{"compound": "HgB4Sb4Te", "space_group": "R3m", "method": "ML-r2SCAN+rVV10", "mean lattice thermal conductivity with one isotope of each element at 300 K by the Boltzmann equation in r2SCAN [W/(m K)]": 7.2}